Estimates, from a fitted model

# ML-estimated band gap [eV]
La₂Pt₂O₇ | 1.61
Eu₃P₂S₈ | 2.33
TiNi0.85Co0.15W0.028O3 | 2.34
Fe₀.₉₉₈Bi₀.₀₀₂O | 1.58
Sr2AlInS5 | 3.30
V₂Tl₄S₁₁ | 1.52
La₁.₇Bi₀.₃ZrS₅ | 1.62
PAg6S4.7BrSe0.3 | 1.94
Pb0.84Eu0.16S | 0.92
TbV₂TlO₈ (I4₁/amd) | 2.88
Cs₃Fe₀.₅Au₁.₅Cl₉ | 1.77
SiTe₂Se₆ | 1.39
As₂S₀.₁Se₂.₉ (Pnma) | 1.79
BAgOS | 3.11
Te0.4WSe1.6 (P-6m2) | 1.53
Cs2SnI3.1Cl2.9 (Fm-3m) | 1.95
Zn₂SnGeP₄ | 1.83
Li₆In₃AgW₂O₁₄ | 3.35
La₀.₉In₀.₁N | 1.61
NaMgVO₄ (Cmcm) | 3.50
Li₂In₂Ge₀.₉₄Sn₀.₀₆Se₆ | 2.28
Si₀.₉₉Sn₀.₀₁P₂ (Pnma) | 1.80
Sr2AlO3Cl | 5.57
AlGe | 0.75